Output of a DFT surrogate for possibly hypothetical materials:

ML-hybrid DFT (HSE06) run on NpTlInO2F4 in P41212 finished: estimated energy gap including spin-orbit interaction = 3.33 eV